Rough figures, taken from calculations and perturbed at random

{"compound": "polar orthorhombic HfO2", "system": "one H atom in an interstitial position next to La substituting for Hf", "method": "approximate HSE06", "stabilization energy of the pair in La_Hf(-1) + H_i(+1) → La_Hf–H_i(0) [eV]": 0.2}
{"compound": "2H-AlN", "system": "single N vacancy next to Sc at a site normally held by Al", "method": "approximate HSE06", "binding energy (positive if they attract) (Sc_Al(0) + v_N(+3) → Sc_Al–v_N(+3)) [eV]": 0.54}
{"compound": "θ-Al2O3", "system": "interstitial H next to interstitial H", "method": "approximate HSE06", "binding energy for E_F pinned at the conduction band's bottom [eV]": 0.17}
{"compound": "silicon", "system": "interstitial H beside Al on the Si site", "method": "approximate HSE06", "reaction energy gain for Al_Si(-1) + H_i(+1) → Al_Si–H_i(0) [eV]": 1.01}
{"compound": "α-quartz SiO2", "system": "C_Si-Na_i pair", "method": "approximate HSE06", "remark": "C_Si–Na_i can rearrange into a lower defect", "binding energy associated with C_Si(0) + Na_i(0) → C_Si–Na_i(0) [eV]": 2.03}